However they are worded, all statements below give machine-learned estimates of the named method's results, not calculations or measurements. Some random noise has been added.

Using estimated r2SCAN, we find that the work of separation for Ag(001) on rutile-structured MgF₂(110) with oxygen at 10.1 atoms per nm² between them (remark: not checked against measurements) is about 0.7 J/m^2.
For reference, the estimated r2SCAN+rVV10 interfacial work of separation (both surfaces relaxed, impurity retained by the one that binds it more strongly) for the Cu(111)/anti-CdI2-structured Nb₂C(011̄1) stack with hydrogen at 9.9 atoms per nm² between the layers (remark: this method has passed no lab check, and failed one on pairs that react) is about 2.8 J/m^2.
The short answer is that the estimated r2SCAN+rVV10 work of separation (relaxed separated slabs minus the joined interface, per unit area, with the impurity on its preferred side) for the Mo(110)/antifluorite-structured Na₂O(111) boundary decorated with 1.3e15 atoms/cm² of chlorine (remark: this method failed a lab check: a work of adhesion's change between two substrates) is 0.8 J/m^2.
For Ta-ended ε-Fe2N-structured Ta₂N(0001) covered first with 6.6 atoms of hydrogen per square nanometre and then with Sn(100) (remark: not checked against measurements), we find the estimated r2SCAN interfacial work of separation (both surfaces relaxed, impurity retained by the one that binds it more strongly) to be about 2.1 J/m^2.
Property: relaxed interfacial work of separation; system: the interface between Na(110) and Sn-ended 211 MAX-structured Zr₂SnC(0001) containing oxygen at 0.69 monolayer coverage (remark: not checked against measurements); estimated r2SCAN value: 0.8 J/m^2.
For an interface holding 1.1e15 atoms/cm² of carbon between Zn(0001) and scheelite-structured SrMoO₄(001) (remark: not checked against measurements), the separation energy per unit area (after relaxation, impurity kept on the side that minimizes the energy) expected from estimated r2SCAN is 0.04 J/m^2.
Here the relaxed separation work (lower of the values for leaving the impurity on the film or on the substrate) for the Cu(001)/rutile-structured RuO₂(100) interface after the addition of a sheet density of 1.2e15 sulfur atoms per cm² (remark: not checked against measurements) is given by estimated r2SCAN as 0.4 J/m^2.
For reference, the estimated r2SCAN+rVV10 relaxed work of separation (impurity left on the energetically preferred surface) for the CuPd(110)/spinel-structured ZnGa₂O₄(001) stack with fluorine at an areal density of 7.2 nm^-2 between the layers (remark: this method failed a lab check: a work of adhesion's change between two substrates) is about 1.1 J/m^2.
Note on the NiAl(110)/Ti-ended aluminium diboride-structured TiB₂(0001) junction incorporating magnesium at an areal density of 3.4 nm^-2 (remark: this method has passed no lab check, and failed one on pairs that react): interfacial work of separation (both surfaces relaxed, impurity retained by the one that binds it more strongly) with estimated r2SCAN+rVV10 is about 2.2 J/m^2.
For the Ga(010)/ZrO₂(110) (polar orthorhombic hafnia type) interface after the addition of 1.3e15 atoms/cm² of boron (remark: not checked against measurements), estimated r2SCAN gives the relaxed interfacial work of separation as 1.2 J/m^2.
The estimated r2SCAN functional places the work of separation for the Ag(111)/Al-ended 211 MAX-structured Ti₂AlC(0001) interface with an amount of chlorine equivalent to 0.44 ML (remark: not checked against measurements) at 0.5 J/m^2.
Within the estimated r2SCAN+rVV10 approximation, the relaxed separation energy per unit area for TiN(001)/SiO₂(001) (α-cristobalite type) with nitrogen at a coverage of 0.50 ML between film and substrate (remark: this method failed a lab check: a work of adhesion's change between two substrates) takes the value 0.6 J/m^2.
For TaN(101̄0) (tungsten carbide type) coated with CoAl(110), with hydrogen at 0.43 monolayer coverage at the boundary (remark: this method has passed no lab check, and failed one on pairs that react), the work of separation (relaxed separated slabs minus the joined interface, per unit area, with the impurity on its preferred side) expected from estimated r2SCAN+rVV10 is 0.84 J/m^2.
Density functional theory with estimated r2SCAN+rVV10 puts the interfacial work of separation (both surfaces relaxed, impurity retained by the one that binds it more strongly) for the interface between Pt(111) and antifluorite-structured Li₂O(111) containing 4.8 atoms/nm² of fluorine (remark: this method failed a lab check: a work of adhesion's change between two substrates) at 1.1 J/m^2.
Density functional theory with estimated r2SCAN puts the interfacial work of separation (both surfaces relaxed, impurity retained by the one that binds it more strongly) for Pt(111) on rhenium trioxide-structured ReO₃(110) with 1/2 ML of carbon between them (remark: not checked against measurements) at 0.65 J/m^2.
What does estimated r2SCAN+rVV10 give for the film-substrate work of separation (including relaxation, with the impurity remaining on the surface where it is more stable) of Cu(111) bonded to Zr-ended aluminium diboride-structured ZrB₂(0001) with fluorine at a dose of 9.9e14 cm^-2 in between (remark: this method has passed no lab check, and failed one on pairs that react)? 0.3 J/m^2.
When the Pd(001)/rhombohedral oxyfluoride-structured YOF(0001) junction incorporating 12.9 hydrogen atoms per square nanometre (remark: not checked against measurements) is treated with estimated r2SCAN, the work of separation is 0.1 J/m^2.
For the relaxed work of separation (impurity left on the energetically preferred surface) of Ru(0001) bonded to Zr-ended orthorhombic perovskite-structured CaZrO₃(010) with 7.3e14 chlorine atoms per square centimetre in between (remark: this method failed a lab check: a work of adhesion's change between two substrates), estimated r2SCAN+rVV10 yields about 0.8 J/m^2.
